To the reader: each result here is what a machine-learned model estimates the named functional would give, not a calculation or measurement. Some random noise has been added.

Note that the ML-DFT-HSE06 association energy for neutral pair from neutral constituents (positive = bound) for interstitial Li next to interstitial Mo in wurtzite GaN (P63mc) is 0.8 eV.
For a layer of Pt(111) on a substrate of SrF₂(110) with a sheet density of 5.7e14 titanium atoms per cm² sandwiched between them (remark: not checked against measurements), the ML-DFT-r2SCAN work of separation (relaxed, with the impurity staying on whichever surface gives the lower energy) is 1.2 J m-2.
The ML-DFT-HSE06 value of the Eb for neutral pair from neutral constituents (energy cost of separating the pair) for a substitutional gold impurity paired with a substitutional niobium impurity in diamond-cubic germanium (No. 227) is 0.8 eV.
In this work, the interfacial dopant segregation energy for germanium substituting for Si located at the Si(001)/amorphous SiₓGe₁₋ₓO₂ (x = 0.9) boundary (remark: an idealized interface; a learned potential made the glass) at the ML-DFT-r2SCAN level is 0.0 eV.
The ML-DFT-r2SCAN result for the segregation energy (minimum dopant energy over interface sites minus its energy within the semiconductor) of the copper interstitial at the plane of contact between LaSn₃ (relaxed from COD 5910073) and SiGe(110) (remark: an idealized interface) is -1.63 eV.
ML-DFT-HSE06 puts the binding energy (positive if they attract) (between neutral defects) for the Cd vacancy next to a S interstitial in zinc-blende CdTe at 0.98 eV.
The value we adopt for the ML-DFT-HSE06 binding energy (positive if they attract) (between neutral defects) of a pair made of H incorporated on the Si sublattice and a Co interstitial in zincblende SiGe (an ordered alloy) is 2.62 eV.
Question: For Pt on Si's site next to interstitial Nb in diamond cubic Si (Fd-3m), what is the association energy (positive = bound) for neutral pair from neutral constituents in ML-DFT-HSE06? Answer: 1.3 eV.
The predicted relaxed film-substrate work of separation for Al₃Sc(111) in contact with B-ended HfB₂(0001) across an interface containing titanium at 9.1 atoms per nm² (remark: this method has passed no lab check, and failed one on pairs that react), using ML-r²SCAN+rVV10, is about 3.94 J m-2.
